Ca6 Ga3 In10 Ni3 in C2/m
functional: ML-r2SCAN
formation energy from the elements: -0.45 eV/atom

BeB31ON31 in R3m
functional: ML-r2SCAN+rVV10
formation energy from the elements: -1.40 eV/atom